ML-r²SCAN predicts that the (10-17) surface of Sr3(PO4)2 (space group R-3m) has an IP of 5.9 eV.

ML-r²SCAN gives MnFe3 (space group #187) a ħω_p of 4.9 eV.

an ML model of a dielectric-dependent hybrid with spin–orbit coupling predicts that the K0.5Na0.5SbO3/PbTiO3 interface, coherently strained to (001)-oriented CaZr0.5Ge0.5O3 (remark: this method failed a lab check) has a valence band lineup (K0.5Na0.5SbO3 measured from PbTiO3) of -2.0 eV.

an ML model of a learned potential predicts that amorphous AlGeAsSe (atomic ratio Al:Ge:As:Se = 6:41:20:33) has a specific mass of 4.6 g/cc.

ML-r2SCAN+rVV10 gives P-3m1 CaZn2P2(0001) on I41/a CaZnF4(101) (remark: this method failed a lab check) a work of separation (WoS) of 0.9 J/m2.

ML-r²SCAN predicts that Ca4NiCo3Ir8O24 (space group P1) has a predicted Eg of 0.0 eV.

ML-r2SCAN+rVV10 gives FrCsEu2ZnCdTe6 (space group #63) a predicted Eg of 0.0 eV.

ML-r²SCAN predicts that a solid solution of antimony in cobalt at a temperature of 900 K has a grain boundary segregation free energy of -0.7 eV.

ML-r2SCAN+rVV10 with HSE06 band edges predicts that monolayer BiOCl on Bi(0001) (remark: this method failed a lab check) has an Ec − EF at the interface of -0.2 eV.

ML-r²SCAN gives NH4ZnBP2O8 (space group #2) a heat of formation of -1.8 eV atom⁻¹.

ML-r²SCAN predicts that ZnSrF4 (space group C2/c) has an optical dielectric constant calculated with r2SCAN of 2.3.

ML-r2SCAN+rVV10 gives Cu(111) on TiSi2(010) (C54 structure) (remark: this method failed a lab check) an interfacial cleavage energy of 3.1 J/m2.

ML-r2SCAN+rVV10 with HSE06 band edges gives hexagonal MoP(10-10) on cubic ZnSe(110) (remark: this method failed a lab check) an Ec − EF at the interface of 0.9 eV.

ML-r²SCAN predicts that trinickel silicide (space group #140) has a ħω_p of 2.2 eV.

ML-r²SCAN predicts that a solid solution of manganese in copper at a temperature of 700 K has a grain boundary segregation free energy of -0.2 eV.

ML-HSE06 predicts that amorphous Ga25Se48Te27 (remark: a learned potential made the glass) has a predicted bandgap without tail states of 1.6 eV.

ML-r²SCAN gives a dilute Pt impurity in hafnium metal (space group #194) a solution energy relative to the elemental solute of -1.0 eV.

ML-r2SCAN+rVV10 with HSE06 band edges predicts that cubic Ba3SnO(100) on hexagonal AlN(10-10), lattice match 3 (remark: this method failed a lab check) has an Ec − EF at the interface of 2.6 eV.

ML-r2SCAN+D4 gives a (01-15) slab of Sr4Te3 (space group #166) a surface energy of 0.4 J/m2.

ML-r²SCAN predicts that Bi5Si2 (space group P4/mmm) has a heat of formation of 0.2 eV atom⁻¹.

ML-r2SCAN+rVV10 gives B12H37C2I5N8 (space group #3) a heat of formation of -0.3 eV atom⁻¹.

ML-HSE06 gives a (010) slab of YBiO3 (space group #62) (from the bulk band edges) an IP of 5.2 eV.

ML-r²SCAN gives NaSrIr2 (space group #38) an incompressibility of 68 GPa.

ML-r²SCAN predicts that a (116) slab of ZrSn3 (space group #139) has an E_vac − EF of 4.2 eV.